Approximate values: calculated results with some random noise added.

Method: approximate r²SCAN with hybrid band edges; property: valence-band offset ΔEv (barrier for holes from GaN into MgTiO₃); structure: a-MgTiO₃ deposited on GaN (remark: a learned potential made the glass); value: 1.40 eV.
The predicted hole Schottky barrier for Lu₃Si₅/Ga₂AsP (001) (remark: this method failed a lab check: a barrier's change between two contacts on one III–V crystal; this method failed a lab check: a barrier's change between two nitrides or other such compounds on Si or Ge), using approximate r²SCAN with HSE06 band edges, is about 0.30 eV.
Note that the approximate r²SCAN+rVV10 with HSE06 band edges hole Schottky barrier for Zr₃Al₃C₅ (0001) on top of Y₂SiO₅ (201̄) (remark: this method failed a lab check: a barrier's change between two metals on one substrate) is about 5.3 eV.
System: ScS (100) on top of BeO (101̄0) (remark: this method failed a lab check: a barrier's change between two metals on one substrate); functional: approximate r²SCAN+rVV10 with HSE06 band edges; hole Schottky barrier: 5.72 eV.
Using approximate r²SCAN with HSE06 band edges, we find that the hole Schottky barrier for TiGe₂/O-terminated diamond (111) (remark: this method failed its lab check) is about 1.04 eV.
